Ag2CdSe4Si (space group Pc, monoclinic), (010) face by ML-r2SCAN+rVV10 -> surface energy 0.34 J/m2
CaH2(001)/ScAlO3(100) heterojunction by ML-r2SCAN+rVV10 with HSE06 band edges -> valence offset (film less substrate) 1.79 eV
Cu5Zn5Zr2 (space group Pmmm, orthorhombic) by ML-r2SCAN -> shear modulus 66 GPa
BiCl6CuFr2 (space group Fm-3m, cubic) by ML-HSE06 -> estimated band gap 2.05 eV